Be7ZnTe8 in Cmce, orthorhombic, interstitial Zn diffusion, ion charge: 2, path: the easiest | ML-r²SCAN+rVV10 on a learned potential's paths | migration energy: 0.44 eV
glassy In0.46Zn0.3Hf0.24O1.47 | ML-r²SCAN+rVV10 (remark: a learned potential made the glass) | ΔEf: -2.26 eV/atom
γ′-Cu3Al(100)/tetragonal KInTe2(100) Schottky contact | ML-r²SCAN+rVV10 with HSE06 band edges (remark: this method failed a lab check) | n-type SBH: 0.14 eV
V3Tc on amorphous HfSiO4 | ML-DFT-r2SCAN (remark: a learned potential made the glass) | unrelaxed work of separation: 2.10 J/m2
amorphous Ir92Si8 oxide | ML-r²SCAN+rVV10 (remark: a learned potential made the glass) | mass density: 7.88 g cm⁻³
MoIn15Y3N30 in P31m, trigonal | ML-DFT-r2SCAN | predicted Eg: 0.31 eV
film of Cu(111) on MgF2(101) | ML-r²SCAN+rVV10 with HSE06 band edges | n-type SBH: 3.37 eV
melt-quenched amorphous Ni0.31Al0.3Ir0.24P0.15 | ML-DFT-r2SCAN (remark: a learned potential made the glass) | mass density: 9.64 g cm⁻³
Ni3BaSe4 in C2/m, monoclinic | ML-DFT-HSE06 | high-frequency dielectric constant: 8.9
Al4Co2FeMn in Amm2, orthorhombic | ML-DFT-r2SCAN | ΔEf: -0.33 eV/atom
Al2AgKCl8 in C2/m, monoclinic | ML-r²SCAN+rVV10 | ΔEf: -1.76 eV/atom
Zn3BeCs4Te4Se2 in P3m1, trigonal | ML-r²SCAN+rVV10 (remark: without LO-TO splitting) | highest Γ-point phonon frequency: 491 cm^-1
tetragonal AgAlSe2(110) with an orthorhombic YGe3(001) overlayer | ML-r²SCAN+rVV10 (remark: this method failed a lab check) | ideal work of separation (W_sep): 0.94 J/m2
CdGe7Te7S in P-1, triclinic, neutral Te vacancy defect, Te-rich | ML-r²SCAN+rVV10 | formation energy E_f: 1.74 eV
Ti3Ga on InAlP2(001) | ML-r²SCAN with HSE06 band edges (remark: this method failed a lab check) | n-type SBH: 0.95 eV
glassy Ti0.23As0.16Se0.25S0.36 | ML-r²SCAN+rVV10 (remark: a learned potential made the glass) | mass density: 3.72 g cm⁻³
glassy Ge0.24As0.3Se0.46 | ML-r²SCAN+rVV10 (remark: a learned potential made the glass) | modulus of elasticity in tension: 21.4 GPa
glassy SiMgBaOxNy (Si:Mg:Ba = 52:34:14, O:N = 54:46) | ML-r²SCAN with HSE06's shift (remark: a learned potential made the glass; this method failed a lab check) | predicted optical gap E_opt from Tauc extrapolation: 4.50 eV
Sn2NiGd in Cmcm, orthorhombic | ML-DFT-r2SCAN | unscreened plasma frequency: 3.70 eV
PtBi2/c-BN(001) contact | ML-r²SCAN with HSE06 band edges (remark: this method failed a lab check) | n-type SBH: 2.95 eV
glassy Ge0.33As0.07Se0.6 | ML-r²SCAN+D3 (remark: a learned potential made the glass) | formation energy E_f: -0.15 eV/atom
Au, dilute solid solution of germanium | ML-DFT-r2SCAN | heat of solution with respect to the pure elemental solute: 0.65 eV
V5Se2S2 in C2/m, monoclinic | ML-r²SCAN+rVV10, from the Fermi surface | average unscreened plasma frequency: 1.11 eV
Pd3Ta/amorphous Al2O3 stack | ML-DFT-r2SCAN (remark: a learned potential made the glass) | unrelaxed work of separation: 1.30 J/m2
ZnK2SiSe4 in Fddd, orthorhombic | ML-r²SCAN+rVV10 (remark: without LO-TO splitting) | highest Γ-point phonon frequency: 436 cm^-1
In0.4375Ga0.5625As0.3125Sb0.6875/In0.25Al0.75As on ZnTe(001) | ML-HSE06 with spin–orbit coupling (remark: this method failed a lab check) | VBM of In0.4375Ga0.5625As0.3125Sb0.6875 relative to In0.25Al0.75As: 0.76 eV
ordered Sn0.125Ge0.875V2O7 in R-3, rhombohedral | ML-DFT-HSE06 | predicted Eg: 4.04 eV
film of Bi(0001) on La-terminated La2SiO5(010) | ML-r²SCAN+rVV10 with HSE06 band edges | n-type SBH: 2.87 eV
Mg3ZnO4 in P4/mmm, Ni on Mg's site | ML-DFT-HSE06 (remark: further charges may be stable) | (0/+) defect level above the top of the valence band: 0.67 eV
Pt3Sn(111) on Si-ended CoSi(111) (FeSi structure) | ML-r²SCAN+rVV10 (remark: this method failed a lab check) | separation work: 3.21 J/m2
film of Na(110) on YAlO3(001) | ML-r²SCAN+rVV10 with HSE06 band edges | n-type SBH: 2.56 eV
In0.625Al0.25Ga0.125As/In0.75Al0.25As on In0.75Al0.25As(001) | ML-HSE06 with spin–orbit coupling (remark: this method failed a lab check) | VBM of In0.625Al0.25Ga0.125As relative to In0.75Al0.25As: 0.02 eV